Estimated by a model fitted to DFT

## HfO2 [Pca21], Re migration by the vacancy mechanism, polar orthorhombic, on Hf's site, paired with a vacancy of Hf, charge -1
ML-predicted r2SCAN results
migration barrier: 3.03 eV

## theta-Al2O3 [C2/m], C on O's site next to interstitial Cu
ML-predicted HSE06 results
E_b (C_{O}^0 + Cu_{i}^2+ → (C_{O}-Cu_{i})^2+, positive if bound): 1.02 eV

## zinc-blende gallium arsenide [F-43m], niobium-for-gallium substitution complexed with a strontium-for-gallium substitution
ML-estimated HSE06 results
E_b (p-type limit, E_F = E_v, positive if bound): 0.56 eV

## 4H-silicon carbide [P63mc], beryllium-for-silicon substitution complexed with a tin-for-carbon substitution
ML-predicted HSE06 results
E_b (neutral defects, positive if bound): 3.38 eV